ML estimates for real and hypothetical materials:

## ZrRuSi deposited on 6H-SiC(0001)
ML-r²SCAN with HSE06 band edges results
remark: this method failed a lab check
n-type Schottky barrier: 0.94 eV

## PtGe2 deposited on ZnO(10-10)
ML-r²SCAN with HSE06 band edges results
remark: this method failed a lab check
n-type Schottky barrier: 0.07 eV

## NbPtSi deposited on InAlAs2(001)
ML-r²SCAN with HSE06 band edges results
remark: this method failed a lab check
n-type Schottky barrier: 0.64 eV

## NbC deposited on Si(110), with segregated Pt
ML-r²SCAN with HSE06 band edges results
remark: this method failed a lab check
n-type Schottky barrier: 0.51 eV

## Mo3Si deposited on O-terminated diamond(110)
ML-r²SCAN with HSE06 band edges results
remark: this method failed a lab check
n-type Schottky barrier: 3.36 eV

## LaB6 deposited on GaN(000-1)
ML-r²SCAN with HSE06 band edges results
remark: this method failed a lab check
n-type Schottky barrier: 0.98 eV

## VNi3 on ZnO(0001)
ML-r²SCAN with HSE06 band edges results
remark: this method failed a lab check
n-type Schottky barrier: -0.72 eV

## TaRh3 deposited on SiGe(110)
ML-r²SCAN with HSE06 band edges results
remark: this method failed a lab check
n-type Schottky barrier: 0.76 eV

## RhGa deposited on Ga2AsP(001)
ML-r²SCAN with HSE06 band edges results
remark: this method failed a lab check
n-type Schottky barrier: 1.13 eV

## NbGa3 deposited on BAs(001)
ML-r²SCAN with HSE06 band edges results
remark: this method failed a lab check
n-type Schottky barrier: 1.20 eV

## Ca5Au2 deposited on Si(111)
ML-r²SCAN with HSE06 band edges results
remark: this method failed a lab check
n-type Schottky barrier: 0.44 eV

## ZrGe on α-Ga2O3(0001)
ML-r²SCAN with HSE06 band edges results
remark: this method failed a lab check
n-type Schottky barrier: 0.24 eV

## BeCu deposited on BeTe(110)
ML-r²SCAN with HSE06 band edges results
remark: this method failed a lab check
n-type Schottky barrier: 1.51 eV

## Ir on SiGe(110)
ML-r²SCAN with HSE06 band edges results
remark: this method failed a lab check
n-type Schottky barrier: 0.78 eV

## Zr2Pd deposited on AlGaSb2(110)
ML-r²SCAN with HSE06 band edges results
remark: this method failed a lab check
n-type Schottky barrier: 0.34 eV

## Ag3In deposited on 4H-SiC(000-1)
ML-r²SCAN with HSE06 band edges results
remark: this method failed a lab check
n-type Schottky barrier: 2.75 eV

## Hf5Ga3 deposited on In2AsP(110)
ML-r²SCAN with HSE06 band edges results
remark: this method failed a lab check
n-type Schottky barrier: -0.12 eV

## Ni5Ga3 deposited on Si(111), with segregated Be
ML-r²SCAN with HSE06 band edges results
remark: this method failed a lab check
n-type Schottky barrier: 0.57 eV

## Pd2Ga on ZnTe(001)
ML-r²SCAN with HSE06 band edges results
remark: this method failed a lab check
n-type Schottky barrier: 1.28 eV

## TaB on GaSb(001)
ML-r²SCAN with HSE06 band edges results
remark: this method failed a lab check
n-type Schottky barrier: 0.46 eV

## TaB2 on O-terminated diamond(111)
ML-r²SCAN with HSE06 band edges results
remark: this method failed a lab check
n-type Schottky barrier: 3.76 eV

## Mg2Cu on Ge(111)
ML-r²SCAN with HSE06 band edges results
remark: this method failed a lab check
n-type Schottky barrier: 0.56 eV

## PdSi deposited on F-terminated diamond(001)
ML-r²SCAN with HSE06 band edges results
remark: this method failed a lab check
n-type Schottky barrier: 1.44 eV

## ErAu on Si(110), with segregated Sr
ML-r²SCAN with HSE06 band edges results
remark: this method failed a lab check; 4f levels left out
n-type Schottky barrier: 0.51 eV

## Yb3Ge5 deposited on Si(111), with segregated Sn
ML-r²SCAN with HSE06 band edges results
remark: this method failed a lab check
n-type Schottky barrier: 0.32 eV

## Ni3Si deposited on F-terminated diamond(110)
ML-r²SCAN with HSE06 band edges results
remark: this method failed a lab check
n-type Schottky barrier: 1.05 eV

## Ir2Si deposited on AlSb(110)
ML-r²SCAN with HSE06 band edges results
remark: this method failed a lab check
n-type Schottky barrier: 0.92 eV

## Yb deposited on AlGaN2(000-1)
ML-r²SCAN with HSE06 band edges results
remark: this method failed a lab check
n-type Schottky barrier: 1.73 eV

## Nb2AlC deposited on Si(001)
ML-r²SCAN with HSE06 band edges results
remark: this method failed a lab check
n-type Schottky barrier: 0.29 eV

## Mg on GaN(10-10)
ML-r²SCAN with HSE06 band edges results
remark: this method failed a lab check
n-type Schottky barrier: 1.21 eV

## RhSn deposited on AlGaN2(10-10)
ML-r²SCAN with HSE06 band edges results
remark: this method failed a lab check
n-type Schottky barrier: 2.21 eV

## Zr3Si2 deposited on Ge(110)
ML-r²SCAN with HSE06 band edges results
remark: this method failed a lab check
n-type Schottky barrier: 0.51 eV